Crystal; Space group; System; Method; Remark; Result
amorphous Ga25Sb24Ag4Se47; -; -; ML-r²SCAN+rVV10; a learned potential made the glass; Young's modulus 33 GPa
ScAg4 on ZnO(0001); -; -; ML-r2SCAN; -; interface energy -1.7 J/m²
Y4C7; No. 14; S-on-C substitution, at the defect's most favorable μ limit; ML-r²SCAN with HSE06 band edges; further charges may be stable; formation energy with Fermi level in mid gap 1.0 eV
ZnO(10-10) with a WRh3 overlayer; -; -; ML-r²SCAN with HSE06 band edges; this method failed a lab check; electron barrier 0.1 eV
4H-SiC(000-1) with a Zr2Pd overlayer; -; -; ML-r2SCAN; -; interface energy 1.0 J/m²
K6MnSe4; P-4m2; Cr on Mn's site, in the growth that favours it most; ML-r²SCAN+rVV10 with HSE06 band edges; further charges may be stable; formation energy with Fermi level in mid gap 0.6 eV
(201) SrGe3O7 surface; No. 59; from the bulk band edges; ML-r²SCAN+U; -; ionization potential 7.7 eV
amorphous Ti0.5Mg0.5O1.5; -; -; ML-r²SCAN+rVV10; a learned potential made the glass; density 3.6 g/cm³